compound & space group & functional & predicted band gap [eV] \\
\hline
Pt$_{3}$Mo$_{2}$Ni$_{9}$Co$_{2}$ & R3m, no. 160 & ML-HSE06 hybrid DFT & 0.00 \\